compound & symmetry & system & theory & remark & result \\
\hline
WSe₂ (0001)/ZnO (10-10) interface & - & - & ML-r2SCAN+rVV10 with HSE06 band edges & - & valence band discontinuity ΔE_v (positive if higher in WSe₂) 1.4 eV \\
YAg (100)/MgSe₂ (100) contact & - & - & ML-r2SCAN+rVV10 with HSE06 band edges & this method failed a lab check & barrier height Φ_Bn 0.9 eV \\
amorphous lanthanum strontium tellurium oxide (Sr/(La+Sr+Te) = 0.43, Te/(La+Sr+Te) = 0.07) & - & - & ML-r2SCAN+rVV10 & a learned potential made the glass & density 5.4 g cm⁻³ \\
HfRuLa intermetallic & No. 129 & - & ML-PBEsol & - & ρ(300 K) 48 μΩ cm \\
Cs₅Hg₂Bi₅ intermetallic & No. 12 & (101) facet & ML-r2SCAN+rVV10 & - & E_surf 0.3 J m⁻² \\
P-6m2 WN(0001) on I-42m Zr3GeO8(001) & - & - & ML-r2SCAN+rVV10 & this method failed a lab check & work of separation per unit area 3.2 J m⁻² \\
Sn₂Ag₃Si₃P₆ & No. 217 & substitutional O on the P site (O_P) & ML-HSE06 & further charges may be stable & ε(+/0) − E_v 0.2 eV \\
AuPdAgSiSe₄ & No. 45 & Pd self-interstitial (Pdᵢ), at the chemical potential limit most favorable to the defect & ML-r2SCAN+rVV10 with HSE06 band edges & further charges may be stable & midgap formation energy 1.0 eV \\